ML estimates for real and hypothetical materials

Sm₂ZrN₂O₈ (space group C2/m, no. 12) was studied in ML-DFT-HSE06, where its refractive index equals 1.87. Mg12Sb4C3N (space group Pm-3m) was studied in ML-DFT-r2SCAN, where its refractive index equals 3.52. PbBiO2I (space group Cmcm) was studied in ML-DFT-HSE06, where its refractive index equals 2.45. Within ML-HSEsol, of the electrons alone, at long wavelengths, GeI2Cl4 (space group Imma) is found to have a refractive index of 1.92. SrAgYS₃ (space group P2₁/m, no. 11) was studied in ML-DFT-r2SCAN, where its refractive index equals 2.38. magnesium tin nitride (MgSnN₂) (space group P2₁/m, no. 11) was studied in ML-DFT-HSE06, where its refractive index equals 2.40. Within ML-r2SCAN, of the electrons alone, at long wavelengths, lithium aluminate (LiAlO₂) (space group R3̄m, no. 166) is found to have a refractive index of 1.71. CaSb₂Te₄ (space group R3̄m, no. 166) was studied in ML-r2SCAN and r2SCAN+rVV10, where its refractive index equals 4.07. aluminum chromate (Al₂Cr₃O₁₂) (space group P2₁/c, no. 14) was studied in ML-DFT-HSE06, where its refractive index equals 1.81. Within ML-r2SCAN, of the electrons alone, at long wavelengths, BaAg₂SiSe₄ (space group I4̄2m, no. 121) is found to have a refractive index of 2.59. Li2ThN2 (space group P-3m1) was studied in ML-DFT-r2SCAN, where its refractive index equals 2.49. ZnMnB₂O₅ (space group P1̄, no. 2) was studied in ML-DFT-HSE06, where its refractive index equals 1.73. YC₆Ga (space group P6₃mc, no. 186) was studied in ML-r2SCAN, of the electrons alone, at long wavelengths, where its refractive index equals 2.45. RaSrGaTaO₆ (space group F4̄3m, no. 216) was studied in ML-PBE0, of the electrons alone, at long wavelengths, where its refractive index equals 2.03. Within ML-DFT-r2SCAN, CaY₂Se₄ (space group Fd3̄m, no. 227) is found to have a refractive index of 2.28. aluminum antimonate (AlSbO₄) (space group Pnc2, no. 30) was studied in ML-DFT-r2SCAN, where its refractive index equals 1.93. CaCoGe₄O₁₀ (space group P4/ncc, no. 130) was studied in ML-r2SCAN+U and HSE06, where its refractive index equals 1.76. Within ML-r2SCAN and HSE06, La3AuSiS7 (space group P63) is found to have a refractive index of 2.53. ScPaSe₄ (space group R3̄m, no. 166) was studied in ML-r2SCANh, of the electrons alone, at long wavelengths, where its refractive index equals 2.91. BaCoMoPbO₆ (space group C2/m, no. 12) was studied in ML-DFT-HSE06, where its refractive index equals 2.31. Y₄Be₃Cd₁₂Se₁₅S₆ (space group P1̄, no. 2) was studied in ML-HSE06, of the electrons alone, at long wavelengths, where its refractive index equals 2.47. Within ML-HSE06, on the structure from r2SCAN, of the electrons alone, at long wavelengths, Na₂CaTiO₄ (space group P1̄, no. 2) is found to have a refractive index of 1.69. Within ML-DFT-r2SCAN, BaSr7Mo16O56 (space group P21/m) is found to have a refractive index of 1.81. CaY₂Sc₂S₈ (space group Fd3̄m, no. 227) was studied in ML-r2SCAN, of the electrons alone, at long wavelengths, where its refractive index equals 2.54.